None of the values below was calculated or measured; each is a machine-learned estimate of what the named method would yield. Some random noise has been added.

Entry for a layer of Ag(111) on a substrate of N-ended ε-Fe2N-type Ta2N(11-21) with H at 8.8 atoms per nm² sandwiched between them (remark: this method has passed no lab check, and failed one on pairs that react): surrogate r2SCAN+rVV10 work of separation (relaxed separated slabs minus the joined interface, per unit area, with the impurity on its preferred side) = about 1.2 J/m2.
The work of separation (relaxed, with the impurity staying on whichever surface gives the lower energy) obtained with surrogate r2SCAN for the In(101)/tetragonal zirconia-type ZrO2(101) junction incorporating S at a coverage of 1/2 ML (remark: not checked against measurements) is 0.2 J/m2.
The surrogate r2SCAN+rVV10 number for the film-substrate work of separation (including relaxation, with the impurity remaining on the surface where it is more stable) of the In(101)/rock salt-type HfC(110) interface after the addition of C at 6.1 atoms per nm² (remark: this method has passed no lab check, and failed one on pairs that react) is 1.2 J/m².
Property: interfacial work of separation; system: Ni(001)/HfO2(101) (tetragonal zirconia structure) with N at a coverage of 1/3 ML between film and substrate (remark: this method failed a lab check: a work of adhesion's change between two substrates); surrogate r2SCAN+rVV10 value: about 0.8 J/m².
